Neural-network predictions for real and hypothetical materials (not simulated directly)

We ran ML-r2SCAN with HSE06 band edges on PdBi2 on In2AsP(001) (remark: this method failed a lab check) and found that its electron Schottky barrier is 0.04 eV.
We ran ML-r2SCAN with HSE06 band edges on VB on top of ZnS(001) (remark: this method failed a lab check) and found that its electron Schottky barrier is 1.06 eV.
When YRh on top of GaAs(110) is calculated with ML-r2SCAN with HSE06 band edges (remark: this method failed a lab check), the electron Schottky barrier is 0.47 eV.
We ran ML-r2SCAN with HSE06 band edges on CoPt3 on Ge(110) (remark: this method failed a lab check) and found that its electron Schottky barrier is 0.64 eV.
When RhPb2 on top of 6H-SiC(000-1) is calculated with ML-r2SCAN with HSE06 band edges (remark: this method failed a lab check), the electron Schottky barrier is 1.18 eV.
We ran ML-r2SCAN with HSE06 band edges on Ti3Ir on top of GaN(0001) (remark: this method failed a lab check) and found that its electron Schottky barrier is 0.48 eV.
When V3Pd on top of O-terminated diamond(001) is calculated with ML-r2SCAN with HSE06 band edges (remark: this method failed a lab check), the electron Schottky barrier is 2.78 eV.
When VSn2 on top of c-BN(001) is calculated with ML-r2SCAN with HSE06 band edges (remark: this method failed a lab check), the electron Schottky barrier is 2.92 eV.